ML-r2SCAN+rVV10 predicts that Ba2P2PtF16 (#136) has a pressure derivative of the band gap of 8 meV/GPa.
ML-r2SCAN+rVV10 gives PInS3 (#11) a pressure derivative of the band gap of -42 meV/GPa.
ML-r2SCAN+rVV10 gives Y2H2PdI6Cl2 (#14) a pressure derivative of the band gap of -121 meV/GPa.
ML-r2SCAN gives TmVO4 (I41/a) (remark: 4f levels left out) a pressure derivative of the band gap of 4 meV/GPa.
ML-r2SCAN+U+rVV10 gives FrNiBr3 (#194) a pressure derivative of the band gap of -43 meV/GPa.
ML-r2SCAN+U predicts that CrP3O9 (#188) has a pressure derivative of the band gap of 50 meV/GPa.
ML-r2SCAN+rVV10 predicts that La2GeO4I2 (P-1) has a pressure derivative of the band gap of 7 meV/GPa.
ML-r2SCAN+U gives CaMnBTeO6 (C2/c) a pressure derivative of the band gap of -3 meV/GPa.
ML-r2SCAN+U predicts that Zr3VGa3P4PbO20 (#12) has a pressure derivative of the band gap of 0 meV/GPa.
ML-r2SCAN predicts that Li3Ir(BO3)2 (#14) has a pressure derivative of the band gap of 24 meV/GPa.
ML-r2SCAN predicts that Ba3Co2O9 (#167) has a pressure derivative of the band gap of -13 meV/GPa.
ML-r2SCAN gives Sr2BiVO6 (#14) a pressure derivative of the band gap of -38 meV/GPa.
ML-r2SCAN+rVV10 gives CrInS3 (#11) a pressure derivative of the band gap of -48 meV/GPa.
ML-r2SCAN predicts that PdThTe2 (#156) has a pressure derivative of the band gap of -81 meV/GPa.
ML-r2SCAN predicts that SrMg2F6 (I4/mmm) has a pressure derivative of the band gap of 58 meV/GPa.
ML-r2SCAN+U+rVV10 gives TlFeCl4 (#1) a pressure derivative of the band gap of -117 meV/GPa.
ML-r2SCAN gives Ca2YMoO5N (#36) a pressure derivative of the band gap of -14 meV/GPa.
ML-r2SCAN predicts that KZnPSe2S2 (#2) has a pressure derivative of the band gap of -75 meV/GPa.
ML-r2SCAN predicts that Al32PN31 (#215) has a pressure derivative of the band gap of 9 meV/GPa.
ML-r2SCAN+U predicts that Ac2VWO6 (#12) has a pressure derivative of the band gap of -11 meV/GPa.
ML-r2SCAN+U predicts that Hg2Mg2SF6 (#227) has a pressure derivative of the band gap of 39 meV/GPa.
ML-r2SCAN predicts that Na2MoO2F4 (#14) has a pressure derivative of the band gap of 3 meV/GPa.
ML-r2SCAN predicts that LaBiCu2O2S2 (#99) has a pressure derivative of the band gap of 61 meV/GPa.
ML-r2SCAN+rVV10 predicts that LaHf2NbSe7S (#146) has a pressure derivative of the band gap of -49 meV/GPa.